Rough figures, taken from calculations and perturbed at random

At the approximate HSE06 level, the first-neighbour pair formed by a single C atom replacing Si and S substituting for O in α-quartz SiO2 (remark: C_Si–S_O can rearrange into a lower defect) shows a (+1/0) level measured from the valence band maximum of 1.86 eV.
According to approximate HSE06, the Al_Si-Si_N pair in β-Si3N4 (remark: Al_Si–Si_N(+4) may not be converged) has a transition level above valence band (+4/+2) of 0.65 eV.
At the approximate HSE06 level, the V_O-V_O pair in hexagonal La2O3 shows a 0/-1 ionization level above the VBM of 5.68 eV.
According to approximate HSE06, a nearest-neighbor pair of calcium replacing a gallium atom and aluminum replacing a gallium atom in beta-Ga2O3 (space group C2/m) has a position of the +1/0 level above the VBM of 0.58 eV.
According to approximate HSE06, a complex of silicon on the gallium site and interstitial hydrogen in wurtzite GaN has a position of the +2/0 level above the VBM of 2.29 eV.
According to approximate HSE06, the In-on-Ga substitution as a nearest neighbour of interstitial H in zinc-blende GaAs (space group F-43m) has a transition level for +1/-1 relative to the VBM of 0.74 eV.
According to approximate HSE06, the nearest-neighbour configuration of interstitial N and one N atom in an interstitial position in 4H-SiC (space group P63mc) (remark: the host may rearrange around N_i–N_i(+2)) has a thermodynamic charge transition level (+2/0) from the valence band of 1.18 eV.
At the approximate HSE06 level, Hf on Zr's site next to Si on Zr's site in monoclinic ZrO2 shows an energy of the 0/-1 transition above the valence band top of 4.6 eV.